Estimates, from a fitted model

For each compound: ML-estimated band gap [eV]; ML-estimated formation enthalpy per atom [eV atom⁻¹]
KHoTe₂, 2.36 -1.58
Zn₀.₄₈Cd₀.₅₂S, 2.87 -0.89
Bi₂PbS₅, 1.08 -0.33
Na₅MoO₃.₈S₀.₂N, 2.94 -1.61
KAlHgSe₃, 2.37 -0.94
Si₀.₁Ge₀.₉O₂, 5.14 -2.06
Ga₀.₈₁In₀.₁₉As₀.₂₈Sb₀.₇₂ (F-43m), 0.55 -0.23
Cu₁.₂Zn₂.₈O₃, 2.19 -1.38
In₀.₇₅Gd₀.₂₅Cl₃, 4.55 -1.65
BaPr₀.₀₃P₂.₉₇, 1.38 -0.80
Bi₀.₉Sb₁.₁Te₃, 0.16 -0.13
Na₈SiSe₆, 2.73 -1.18
AgLiSe₄, 1.43 -0.36
La₁.₉₂Ca₀.₀₈O₃, 5.57 -3.72
Cs4HgSe3.8S0.2HO0.5, 1.78 -0.97
KCa₂B₃O₇, 5.62 -2.95
Zn3As1.9Bi0.1 (P-3m1), 0.73 -0.24
MnCdSe2, 2.44 -0.76
SiGa, 0.79 -0.01
Na₂MnS₂, 2.65 -1.25
Tl4OP2S8, 2.30 -0.52
RbLa2Ag3Te5, 1.37 -1.07
SrAg₂Sn₀.₁₅Ge₀.₈₅Se₄, 1.39 -0.76
AgBi₀.₉Al₀.₁S₂, 1.09 -0.32